Machine-learning estimates, not calculations

With surrogate r²SCAN+rVV10, we obtain for the cubic TiRe (111)/orthorhombic CuSe2 (010) interface a work of separation of 4.1 J/m².

With surrogate r²SCAN+rVV10, we obtain for the cubic RuAl (110)/tetragonal PbClF (001) interface (remark: this method failed a lab check: work of separation) a work of separation of 0.8 J/m².

Calculations on the cubic NbRh3 (100)/trigonal Sm2O2S (01-11) interface with surrogate r²SCAN+rVV10 (remark: this method failed a lab check: work of separation) yield a work of separation of 2.1 J/m².

With surrogate r²SCAN+rVV10, we obtain for P63/mmc Zr(10-11) on Fm-3m Al(111) a work of separation of 3.1 J/m².

Calculations on the tetragonal ZrAl3 (101)/cubic Cu2O (110) interface with surrogate r²SCAN+rVV10 (remark: this method failed a lab check: work of separation) yield a work of separation of 2.9 J/m².

Calculations on the cubic YbPd (111)/tetragonal LaCuOSe (102) interface with surrogate r²SCAN+rVV10 (remark: this method failed a lab check: work of separation) yield a work of separation of 1.5 J/m².

With surrogate r²SCAN+rVV10, we obtain for the cubic GaP (110)/orthorhombic ZnGeN2 (010) interface a work of separation of 1.8 J/m².

With surrogate r²SCAN+rVV10, we obtain for the hexagonal V2AlC (0001)/cubic K3OI (110) interface (remark: this method failed a lab check: work of separation) a work of separation of 0.5 J/m².

With surrogate r²SCAN+rVV10, we obtain for the cubic Au (100)/orthorhombic Sr3Sn2O7 (100) interface (remark: this method failed a lab check: work of separation) a work of separation of 0.8 J/m².

Calculations on the TaN (10-10) [P-6m2]/monoclinic TaS3 (10-2) interface with surrogate r²SCAN+rVV10 yield a work of separation of 0.4 J/m².

With surrogate r²SCAN+rVV10, we obtain for Pm-3n Mo3Si(110) on Fm-3m RbBr(110) (remark: this method failed a lab check: work of separation) a work of separation of 0.9 J/m².

With surrogate r²SCAN+rVV10, we obtain for the cubic ZrIr3 (100)/monoclinic SrNb2O6 (011) interface (remark: this method failed a lab check: work of separation) a work of separation of 1.1 J/m².

Calculations on P63/mmc Cr2AlC(10-10) on I4/mmm WSi2(101) with surrogate r²SCAN+rVV10 yield a work of separation of 2.2 J/m².

With surrogate r²SCAN+rVV10, we obtain for the cubic ScAl3 (110)/cubic Co2MnGa (110) interface a work of separation of 3.7 J/m².

Calculations on Fm-3m VH2(111) on C2/m Ga4GeO8(20-1) with surrogate r²SCAN+rVV10 (remark: this method failed a lab check: work of separation) yield a work of separation of 1 J/m².

Calculations on the hexagonal HfB2 (10-11)/tetragonal ZnSnSb2 (110) interface with surrogate r²SCAN+rVV10 (remark: this method failed a lab check: work of separation) yield a work of separation of 1.6 J/m².